Q: What does ML-HSE06 give for Br16 Cl5 In7 K10 Sn2 (R-3m)?
A: The predicted direct gap Eg,dir with spin-orbit coupling included is 2.78 eV.

Q: What does ML-r2SCAN give for Co1 Ge2 Rh1 V2 (Pm)?
A: The predicted direct gap Eg,dir with spin-orbit coupling included is 0.78 eV.

Task: estimate the ML-HSE06 result for Hf3 O24 P6 W1 (R3).
Answer: predicted direct gap Eg,dir with spin-orbit coupling included 4.13 eV

Q: What does ML-HSE06 give for Cs3 F9 Pb1 Zn2 (P-3m1)?
A: The predicted direct gap Eg,dir with spin-orbit coupling included is 5.68 eV.

Task: estimate the ML-r²SCAN+rVV10 result for Ge1 Na1 Rb1 S3 (P-1).
Answer: predicted direct gap Eg,dir with spin-orbit coupling included 2.80 eV

Task: estimate the ML-HSE06 result for Ba1 Ge7 O24 Tm6 (P2_1/m) (remark: 4f levels left out).
Answer: predicted direct gap Eg,dir with spin-orbit coupling included 5.52 eV

Task: estimate the ML-GW (G₀W₀@r²SCAN) result for PrTaO4 (Pnc2) (remark: 4f levels left out).
Answer: predicted direct gap Eg,dir with spin-orbit coupling included 5.58 eV

Q: What does ML-r²SCAN+rVV10 give for Br1 Hg1 Te1 Tl1 (R3m)?
A: The predicted direct gap Eg,dir with spin-orbit coupling included is 1.23 eV.

Task: estimate the ML-HSE06 result for As2 Ir2 Sr1 (P3_221).
Answer: predicted direct gap Eg,dir with spin-orbit coupling included 0.54 eV

Q: What does ML-HSE06 give for Bi1 Cl6 Na3 (C2)?
A: The predicted direct gap Eg,dir with spin-orbit coupling included is 4.03 eV.

Task: estimate the ML-r2SCAN result for Ba2NdAsO6 (P21/c) (remark: 4f levels left out).
Answer: predicted direct gap Eg,dir with spin-orbit coupling included 4.35 eV

Task: estimate the ML-HSE06 result for O6 Sc2 W1 (P2_12_12_1).
Answer: predicted direct gap Eg,dir with spin-orbit coupling included 4.81 eV

Task: estimate the ML-GW (G₀W₀@r²SCAN) result for Rb2 S2 Sr1 Te3 (C2/m).
Answer: predicted direct gap Eg,dir with spin-orbit coupling included 1.84 eV

Q: What does ML-r²SCAN+rVV10 give for SrPd2F6 (C2/m)?
A: The predicted direct gap Eg,dir with spin-orbit coupling included is 1.24 eV.

Q: What does ML-r²SCAN+rVV10 give for As1 Bi1 Rb2 Sr2 (P4mm)?
A: The predicted direct gap Eg,dir with spin-orbit coupling included is 0.86 eV.

Task: estimate the ML-HSE06 result for FrSrSbS4 (R3m).
Answer: predicted direct gap Eg,dir with spin-orbit coupling included 3.10 eV

Q: What does ML-HSE06 give for Br1 Ca1 Li1 Te1 (P1)?
A: The predicted direct gap Eg,dir with spin-orbit coupling included is 3.44 eV.

Task: estimate the ML-HSE06 result for At2 C4 O4 Ru1 (C2/c).
Answer: predicted direct gap Eg,dir with spin-orbit coupling included 2.62 eV

Task: estimate the ML-r²SCAN+rVV10 result for As1 P1 Sr3 (Pmmn).
Answer: predicted direct gap Eg,dir with spin-orbit coupling included 1.30 eV

Q: What does ML-r²SCAN+rVV10 give for Cl6 Hf1 Rb1 Tl1 (P-31c)?
A: The predicted direct gap Eg,dir with spin-orbit coupling included is 4.08 eV.

Task: estimate the ML-r2SCAN result for Cs2 O12 Te3 Ti1 (R-3m).
Answer: predicted direct gap Eg,dir with spin-orbit coupling included 2.63 eV

Task: estimate the ML-HSE06 result for Ce1 Cs2 Se3 (Cmcm).
Answer: predicted direct gap Eg,dir with spin-orbit coupling included 1.68 eV

Q: What does ML-HSE06 give for Hf1 Si1 Te4 (Cmc2_1)?
A: The predicted direct gap Eg,dir with spin-orbit coupling included is 0.77 eV.

Q: What does ML-r²SCAN+rVV10 give for Sb2O2ICl (P4mm)?
A: The predicted direct gap Eg,dir with spin-orbit coupling included is 1.84 eV.